Gd2BiO2(101) deposited on ZnF2(101); ML-r2SCAN+rVV10 (remark: this method failed a lab check); work of interfacial separation 1.3 J/m²
BaTe10Au8S10 in Amm2; ML-HSE06; predicted Eg 0.4 eV
Ga4In6BiSb7As2 in P1; ML-r2SCANh; static dielectric constant κ 18
LaMgCuIn in F-43m, neutral vacancy on the Cu sublattice (VCu), copper chemical potential at its upper limit; ML-r²SCAN; formation energy E_f -0.1 eV
InGaP2(112) [zincblende (110)] deposited on Ca4Al6O13(100); ML-r2SCAN+rVV10 (remark: this method failed a lab check); work of interfacial separation 0.7 J/m²
ZrSiSe/single-layer MoSe2 contact; ML-r2SCAN+rVV10; work per unit area to rigidly separate the interface 0.3 J/m²
Nb7Ge3(11-20) surface in P63mc; ML-r²SCAN; WF 3.9 eV
Ir(110)/single-layer phosphorene contact; ML-r2SCAN+rVV10 with HSE06 band edges (remark: this method failed a lab check); n-type SBH 0.5 eV